Estimated by a model fitted to DFT

Q: What does ML-predicted r2SCAN+rVV10 give for the bcc Na(110)/tetragonal BaHfN2(001) interface (remark: this method failed a lab check: work of separation)?
A: The work of separation (WoS) is 0.36 J m⁻².

Q: What does ML-predicted r2SCAN+rVV10 give for the cubic RuAl(100)/anti-bixbyite Mg3P2(100) interface (remark: this method failed a lab check: work of separation)?
A: The work of separation (WoS) is 3.52 J m⁻².

Q: What does ML-predicted r2SCAN+rVV10 give for C2/c Ta6S(100) on Pna21 ZnSiN2(010) (remark: this method failed a lab check: work of separation)?
A: The work of separation (WoS) is 3.05 J m⁻².

Q: What does ML-predicted r2SCAN+rVV10 give for P63mc CdS(11-20) on Fm-3m Cs2PtCl6(110)?
A: The work of separation (WoS) is 0.18 J m⁻².

Q: What does ML-predicted r2SCAN+rVV10 give for the hexagonal HfB2(10-11)/cubic HoTl(110) interface?
A: The work of separation (WoS) is 2.7 J m⁻².

Q: What does ML-predicted r2SCAN+rVV10 give for the cubic PtAl(110)/cubic SrTiO3(110) interface (remark: this method failed a lab check: work of separation)?
A: The work of separation (WoS) is 1.52 J m⁻².

Task: estimate the ML-predicted r2SCAN+rVV10 result for the orthorhombic Pt2Ge3(100)/orthorhombic HfSi(001) interface.
Answer: work of separation (WoS) 2.98 J m⁻²

Q: What does ML-predicted r2SCAN+rVV10 give for the cubic Cs2TeBr6(111)/orthorhombic SnS(100) interface?
A: The work of separation (WoS) is 0.25 J m⁻².

Task: estimate the ML-predicted r2SCAN+rVV10 result for C2/m Ni3Sn4(100) on P-3m1 AgScSe2(10-14) (remark: this method failed a lab check: work of separation).
Answer: work of separation (WoS) 1.7 J m⁻²

Q: What does ML-predicted r2SCAN+rVV10 give for F-43m NiMnSb(100) on Im-3m K(100)?
A: The work of separation (WoS) is 1.17 J m⁻².

Q: What does ML-predicted r2SCAN+rVV10 give for the orthorhombic RuB2(110)/trigonal SrZn2As2(10-11) interface (remark: this method failed a lab check: work of separation)?
A: The work of separation (WoS) is 1.29 J m⁻².

Q: What does ML-predicted r2SCAN+rVV10 give for the cubic Nb3Ge(110)/cubic C(100) interface (remark: this method failed a lab check: work of separation)?
A: The work of separation (WoS) is 4.53 J m⁻².

Q: What does ML-predicted r2SCAN+rVV10 give for the tetragonal Mo5Ge3(100)/orthorhombic FeAl6(111) interface?
A: The work of separation (WoS) is 2.45 J m⁻².

Task: estimate the ML-predicted r2SCAN+rVV10 result for the cubic Laves phase PrPt2(110)/tetragonal CoPt(001) interface.
Answer: work of separation (WoS) 4.09 J m⁻²

Q: What does ML-predicted r2SCAN+rVV10 give for P63/mmc Cr2AlC(0001) on P63/mmc Dy(10-10)?
A: The work of separation (WoS) is 3.38 J m⁻².

Q: What does ML-predicted r2SCAN+rVV10 give for the hexagonal Zr(0001)/cubic AlP(110) interface (remark: this method failed a lab check: work of separation)?
A: The work of separation (WoS) is 2.56 J m⁻².

Q: What does ML-predicted r2SCAN+rVV10 give for the cubic Ir(100)/cubic Rb3AuO(100) interface (remark: this method failed a lab check: work of separation)?
A: The work of separation (WoS) is 1.41 J m⁻².

Task: estimate the ML-predicted r2SCAN+rVV10 result for the cubic LaH2(110)/cubic InP(100) interface (remark: this method failed a lab check: work of separation).
Answer: work of separation (WoS) 1.95 J m⁻²

Task: estimate the ML-predicted r2SCAN+rVV10 result for the β-W(110)/cubic V3Sn(110) interface.
Answer: work of separation (WoS) 6.7 J m⁻²

Task: estimate the ML-predicted r2SCAN+rVV10 result for the A15 Nb3Te(111)/cubic RuAl(111) interface.
Answer: work of separation (WoS) 6.07 J m⁻²

Task: estimate the ML-predicted r2SCAN+rVV10 result for P-3m1 SiTe2(10-10) on Fm-3m Ir(110).
Answer: work of separation (WoS) 3.56 J m⁻²

Task: estimate the ML-predicted r2SCAN+rVV10 result for the α-Pt2Si(100)/cubic BaZrO3(100) interface (remark: this method failed a lab check: work of separation).
Answer: work of separation (WoS) 1.2 J m⁻²

Task: estimate the ML-predicted r2SCAN+rVV10 result for the tetragonal NbPd3(001)/tetragonal Cu2CdGeSe4(001) interface (remark: this method failed a lab check: work of separation).
Answer: work of separation (WoS) 2.52 J m⁻²

Q: What does ML-predicted r2SCAN+rVV10 give for P6/mmm YCu5(0001) on R-3m Y2C(0001)?
A: The work of separation (WoS) is 2.86 J m⁻².